Estimated by a model fitted to DFT

ML-predicted r2SCAN+rVV10 predicts that the tetragonal SrNb$_{4}$O$_{6}$(001)/monoclinic As$_{2}$Se$_{3}$(010) interface (remark: this method failed a lab check: work of separation) has a work of separation of 0.91 J/m².
ML-predicted r2SCAN+rVV10 gives the hexagonal NbSe$_{2}$(0001)/cubic Cr$_{3}$Si(111) interface a work of separation of 2.31 J/m².